Properties predicted by machine learning for known or invented materials (not first-principles results):

formula	symmetry	theory	strongest infrared line's intensity [km/mol]
DySBr	P2_1/c, monoclinic	ML-DFT-r2SCAN	309
Y2MnWO6	P2_1/c, monoclinic	ML-r²SCAN+U and HSE06	1193
NaLi2NbS4	C2, monoclinic	ML-DFT-r2SCAN	687
As2S3	R-3m	ML-r²SCAN+rVV10 and r²SCAN	5607
RaScAlS4	Imma, orthorhombic	ML-r²SCAN and PBEsol+U	855
AgSb2F12 (silver(II) hexafluoroantimonate)	P-1, triclinic	ML-r²SCAN+rVV10 and HSE06	497
Ca2Te3O8	P63mc	ML-r²SCAN+U and HSE06	2352
Rh(SeO4)2	C2/m, monoclinic	ML-PBEsol+U	2026
Mg2AlB3Se4O4	R-3m, rhombohedral	ML-r²SCAN+rVV10 and r²SCAN	4276
LuMoO4Cl	P-1	ML-DFT-r2SCAN	1291
Na2Li2OsO6	P-31m	ML-r²SCAN and HSE06	2408
SrSO3 (strontium sulfite)	P2_1/m, monoclinic	ML-DFT-r2SCAN	892